Estimated by a model fitted to DFT

Crystal, Space group, Case, Theory, Remark, Result
SiGe, "F-43m, #216", "migration of the rhenium interstitial, ordered zinc-blende, doubly positive", surrogate r²SCAN, -, migration barrier 1.42 eV
zinc-blende gallium monophosphide, "F-43m, #216", selenium-cobalt pair (Se_P–Co_i), estimated HSE06, -, binding energy of the complex for (Se_P–Co_i)^+2 formed from Se_P^+1 + Co_i^+1 (energy released on pairing) -0.43 eV
baddeleyite-type hafnium(IV) oxide, -, tantalum-titanium pair (Ta_Hf–Ti_Hf), ML-HSE06, shallow levels aren't counted, (0/-1) level relative to the valence band maximum 4.78 eV
sapphire (aluminum(III) oxide), -, hafnium-tungsten pair (Hf_Al–W_Al), estimated HSE06, -, binding energy of the complex for Fermi level at the conduction band minimum (energy released on pairing) 1.48 eV
3C-SiC, F-43m, O on C's site next to interstitial Li, surrogate HSE06, -, binding energy of the complex for (O_C–Li_i)^+1 formed from O_C^0 + Li_i^+1 (energy released on pairing) 0.88 eV
ZrN (zirconium(III) nitride), "Fm-3m, #225", "diffusion of nitrogen-site silicon via nitrogen vacancies, rock-salt", ML-predicted r²SCAN, -, migration barrier 4.47 eV
CdTe, F-43m, "Br migration by the interstitial mechanism, zinc-blende, charge -1", ML-estimated r²SCAN, -, migration barrier 0.82 eV
rhombohedral lanthanum aluminium oxide, -, scandium-vacancy pair (Sc_La–Va_La), estimated HSE06, shallow levels aren't counted, (+2/+1) level relative to the valence band maximum 0.19 eV
2H-tungsten(IV) sulfide, -, gallium-lithium pair (Ga_W–Li_W), ML-HSE06, -, binding energy of the complex for Fermi level in the middle of the gap (energy released on pairing) 0.18 eV
periclase (magnesium monoxide), -, phosphorus-zirconium pair (P_Mg–Zr_Mg), ML-HSE06, -, binding energy of the complex for (P_Mg–Zr_Mg)^+2 formed from P_Mg^+1 + Zr_Mg^+1 (energy released on pairing) 0.41 eV
InGaZnO4 (indium gallium zinc oxide), "P2/m, #10", "scandium-zinc pair (Sc_Ga–Zn_Ga), ordered mixed crystal", ML-HSE06, shallow levels aren't counted, (+1/0) level relative to the valence band maximum 0.05 eV
ZnTe (zinc telluride), "F-43m, #216", "migration of the gallium interstitial, zinc-blende, singly negative", surrogate r²SCAN, -, migration barrier 0.87 eV
zinc-blende gallium monoarsenide, "F-43m, #216", lanthanum-sulfur pair (La_Ga–S_As), ML-predicted HSE06, -, binding energy of the complex for (La_Ga–S_As)^+1 formed from La_Ga^0 + S_As^+1 (energy released on pairing) 0.37 eV
Si (elemental silicon), "Fd-3m, #227", "migration of the aluminum interstitial, diamond-cubic, singly negative", surrogate r²SCAN, -, migration barrier 0.97 eV
HfZrO4 (hafnium zirconate), "Pc, #7", "migration of the sulfur interstitial, ordered ferroelectric, net charge 0", surrogate HSE06, -, migration barrier 0.92 eV
La2O3 (lanthanum sesquioxide), "P-3m1, #164", "migration of the gold interstitial, hexagonal, triply positive", surrogate r²SCAN, -, migration barrier 1.61 eV